Calculated results with some random noise added

## C (Fd-3m), Sn on C's site next to interstitial H
approximate HSE06 hybrid DFT results
binding energy (Sn_C[0] + H_i[+1] -> (Sn_C-H_i)[+1], > 0 is attractive): 1.02 eV